{"formula": "Ca3Mo2O8(TeO3)", "sg": "C2/m, #12", "xc": "ML-r2SCAN+U", "remark": "without LO-TO splitting", "highest phonon wavenumber at q = 0 (without LO–TO splitting) [cm^-1]": 946}
{"formula": "Fe3MgF7", "sg": "Cm, #8", "xc": "ML-r2SCAN", "remark": "without LO-TO splitting", "highest phonon wavenumber at q = 0 (without LO–TO splitting) [cm^-1]": 504}
{"formula": "YInO3", "sg": "P6_3cm, #185", "xc": "ML-r2SCANh", "remark": "without LO-TO splitting", "highest phonon wavenumber at q = 0 (without LO–TO splitting) [cm^-1]": 650}
{"formula": "PtOsBi", "sg": "F-43m, #216", "xc": "ML-r2SCAN", "remark": "without LO-TO splitting", "highest phonon wavenumber at q = 0 (without LO–TO splitting) [cm^-1]": 176}
{"formula": "GeVSe3", "sg": "P-1, #2", "xc": "ML-r2SCAN+rVV10", "remark": "without LO-TO splitting", "highest phonon wavenumber at q = 0 (without LO–TO splitting) [cm^-1]": 325}
{"formula": "Y7GaP8", "sg": "F-43m, #216", "xc": "ML-r2SCAN+rVV10", "remark": "without LO-TO splitting", "highest phonon wavenumber at q = 0 (without LO–TO splitting) [cm^-1]": 328}
{"formula": "Co2Ge3Pd4Se9", "sg": "Pm, #6", "xc": "ML-r2SCAN+rVV10", "remark": "without LO-TO splitting", "highest phonon wavenumber at q = 0 (without LO–TO splitting) [cm^-1]": 288}
{"formula": "ZnCoCu3Pd3", "sg": "Pmmn", "xc": "ML-r2SCAN", "remark": "without LO-TO splitting", "highest phonon wavenumber at q = 0 (without LO–TO splitting) [cm^-1]": 254}
{"formula": "Sr3V6Si2GeO24", "sg": "P-3", "xc": "ML-r2SCAN", "remark": "without LO-TO splitting", "highest phonon wavenumber at q = 0 (without LO–TO splitting) [cm^-1]": 1045}
{"formula": "PdNiSi4", "sg": "P4/mmm, #123", "xc": "ML-r2SCAN", "remark": "without LO-TO splitting", "highest phonon wavenumber at q = 0 (without LO–TO splitting) [cm^-1]": 384}
{"formula": "Rb2TiBr4F2", "sg": "I4/mmm", "xc": "ML-r2SCAN+rVV10", "remark": "without LO-TO splitting", "highest phonon wavenumber at q = 0 (without LO–TO splitting) [cm^-1]": 543}
{"formula": "Rb8BaCu5O11", "sg": "P3121", "xc": "ML-r2SCAN", "remark": "without LO-TO splitting", "highest phonon wavenumber at q = 0 (without LO–TO splitting) [cm^-1]": 702}
{"formula": "Mg7ZnIr8O24", "sg": "R32, #155", "xc": "ML-r2SCAN", "remark": "without LO-TO splitting", "highest phonon wavenumber at q = 0 (without LO–TO splitting) [cm^-1]": 683}
{"formula": "RuBi", "sg": "P6_3/mmc, #194", "xc": "ML-r2SCAN", "remark": "without LO-TO splitting", "highest phonon wavenumber at q = 0 (without LO–TO splitting) [cm^-1]": 198}
{"formula": "SiNBr", "sg": "R-3m, #166", "xc": "ML-r2SCAN+rVV10", "remark": "without LO-TO splitting", "highest phonon wavenumber at q = 0 (without LO–TO splitting) [cm^-1]": 965}
{"formula": "BiGaO3", "sg": "R3c, #161", "xc": "ML-r2SCAN", "remark": "without LO-TO splitting", "highest phonon wavenumber at q = 0 (without LO–TO splitting) [cm^-1]": 683}
{"formula": "LiTcO4", "sg": "P-1, #2", "xc": "ML-r2SCANh", "remark": "without LO-TO splitting", "highest phonon wavenumber at q = 0 (without LO–TO splitting) [cm^-1]": 1009}
{"formula": "Ca2GaTaO6", "sg": "P2_1/m, #11", "xc": "ML-r2SCAN", "remark": "without LO-TO splitting", "highest phonon wavenumber at q = 0 (without LO–TO splitting) [cm^-1]": 844}
{"formula": "Tl3InF6", "sg": "Fm-3m, #225", "xc": "ML-r2SCAN", "remark": "without LO-TO splitting", "highest phonon wavenumber at q = 0 (without LO–TO splitting) [cm^-1]": 488}
{"formula": "Mg10TeSeS8", "sg": "Cmm2, #35", "xc": "ML-r2SCAN+rVV10", "remark": "without LO-TO splitting", "highest phonon wavenumber at q = 0 (without LO–TO splitting) [cm^-1]": 391}
{"formula": "Cs3(B12H12)I", "sg": "R-3m, #166", "xc": "ML-r2SCAN", "remark": "without LO-TO splitting", "highest phonon wavenumber at q = 0 (without LO–TO splitting) [cm^-1]": 2626}
{"formula": "Mg8Pt3Au", "sg": "Fddd, #70", "xc": "ML-r2SCAN", "remark": "without LO-TO splitting", "highest phonon wavenumber at q = 0 (without LO–TO splitting) [cm^-1]": 303}
{"formula": "Be6RuW2O12", "sg": "C2/c, #15", "xc": "ML-r2SCAN+rVV10", "remark": "without LO-TO splitting", "highest phonon wavenumber at q = 0 (without LO–TO splitting) [cm^-1]": 953}
{"formula": "Li2Cr(CO3)(PO4)", "sg": "P21", "xc": "ML-r2SCAN+U", "remark": "without LO-TO splitting", "highest phonon wavenumber at q = 0 (without LO–TO splitting) [cm^-1]": 1588}